A fitted model's guesses (not simulated directly)

ML-HSE06 + SOC predicts that the interface of Al0.375Ga0.625N with In0.0625Al0.5625Ga0.375N, (0001) orientation, at the in-plane lattice constant of GaN (remark: this method failed a lab check) has a valence band lineup (Al0.375Ga0.625N measured from In0.0625Al0.5625Ga0.375N) of 0.05 eV. ML-HSE06 + SOC gives In0.0625Al0.9375As0.3125Sb0.6875/GaAs on InAs(001) (remark: this method failed a lab check) a valence band lineup (In0.0625Al0.9375As0.3125Sb0.6875 measured from GaAs) of -0.25 eV. ML-HSE06 + SOC gives the interface of Cd0.4375Mg0.5625S with MgS0.25Se0.75, (001) orientation, at the in-plane lattice constant of Zn0.5Cd0.5Se (remark: this method failed a lab check) a valence band lineup (Cd0.4375Mg0.5625S measured from MgS0.25Se0.75) of -0.09 eV. ML-HSE06 + SOC gives the interface of InAs0.3125P0.6875 with In0.25Al0.75Sb, (110) orientation, at the in-plane lattice constant of InP0.8125Sb0.1875 (remark: this method failed a lab check) a valence band lineup (InAs0.3125P0.6875 measured from In0.25Al0.75Sb) of -0.81 eV.